Surrogate-model predictions

At the ML-r²SCAN+rVV10 level, the hcp Os (10$\bar{1}$1)/tetragonal NbAs (103) interface shows an interface separation energy of 3.9 J/m².
At the ML-r²SCAN+rVV10 level, Sb (0001) on a wurtzite-type BeO (10$\bar{1}$0) substrate (remark: this method failed a lab check: a work of adhesion's change between two substrates) shows a work of interfacial separation per unit area of 0.3 J/m².
According to ML-r²SCAN+rVV10, the monoclinic Pd$_7$Se$_2$ (001)/orthorhombic perovskite NaMgF$_3$ (101) interface (remark: this method failed a lab check: work of separation) has an interface separation energy of 0.5 J/m².
According to ML-r²SCAN+rVV10, the hexagonal NbN (10$\bar{1}$0)/orthorhombic CaAg (111) interface has an interface separation energy of 2.1 J/m².
According to ML-r²SCAN+rVV10, the rhombohedral Y$_2$C (10$\bar{1}$4)/tetragonal BaO$_2$ (001) interface (remark: this method failed a lab check: work of separation) has an interface separation energy of 4.7 J/m².
At the ML-r²SCAN+rVV10 level, the cubic ZrRh$_3$ (100)/bcc W (110) interface shows an interface separation energy of 5.6 J/m².
According to ML-r²SCAN+rVV10, the TiSi$_2$ (021) (Cmcm)/fcc Rh (111) interface has an interface separation energy of 4.7 J/m².
According to ML-r²SCAN+rVV10, the hexagonal perovskite Ba$_5$Ta$_4$O$_{15}$ (0001)/cubic CaSe (100) interface has an interface separation energy of 0.4 J/m².
At the ML-r²SCAN+rVV10 level, the orthorhombic YF$_3$ (101)/orthorhombic Cs$_2$S$_3$ (110) interface shows an interface separation energy of 0.5 J/m².
According to ML-r²SCAN+rVV10, P3121 Se(10-10) on C2/c Nb2O5(001) has an interface separation energy of 0.3 J/m².
According to ML-r²SCAN+rVV10, the rhombohedral RbTbSe$_2$ (0001)/cubic InP (111)B interface has an interface separation energy of 0.5 J/m².
According to ML-r²SCAN+rVV10, the hexagonal Pt$_2$Ge (10$\bar{1}$0)/fluorite-type NiSi$_2$ (110) interface has an interface separation energy of 3 J/m².
According to ML-r²SCAN+rVV10, the tetragonal TaMoN (001)/orthorhombic BaZnOS (010) interface (remark: this method failed a lab check: work of separation) has an interface separation energy of 0.8 J/m².
According to ML-r²SCAN+rVV10, I41/a CaMoO4(001) on Fm-3m MgS(100) has an interface separation energy of 1 J/m².
According to ML-r²SCAN+rVV10, the cubic MgAu (110)/cubic SrF$_2$ (110) interface (remark: this method failed a lab check: work of separation) has an interface separation energy of 0.6 J/m².
At the ML-r²SCAN+rVV10 level, the hexagonal NbN (10$\bar{1}$0)/hexagonal perovskite Ba$_5$Nb$_4$O$_{15}$ (0001) interface (remark: this method failed a lab check: work of separation) shows an interface separation energy of 0.6 J/m².